Surrogate-model predictions

c-Si, In at a substitutional site neighboring interstitial N (In_Si–N_i) | surrogate HSE06 hybrid DFT | binding energy (positive if they attract) (between neutral defects): 1.45 eV
3C-CSi, Te replacing Si neighboring interstitial H (Te_Si–H_i) | surrogate HSE06 hybrid DFT (remark: shallow levels aren't counted) | transition level above valence band (+3/+1): 0.67 eV